Machine-learning estimates, not calculations

We ran ML-estimated r²SCAN+rVV10 on F-43m GaN(111)A on 6H SiC(0001)A and found that its interfacial work of separation is 3.9 J m-2.
When P63/mmc Os(10-10) on P-31m BaSb2O6(11-20) is calculated with ML-estimated r²SCAN+rVV10 (remark: this method failed a lab check: work of separation), the interfacial work of separation is 2.09 J m-2.
We ran ML-estimated r²SCAN+rVV10 on a cubic TmAu (100)/cubic TmMg (100) stack and found that its interfacial work of separation is 2.9 J m-2.
We ran ML-estimated r²SCAN+rVV10 on a fcc Co (110)/cubic ZnGa2O4 (110) stack (remark: this method failed a lab check: work of separation) and found that its interfacial work of separation is 1.7 J m-2.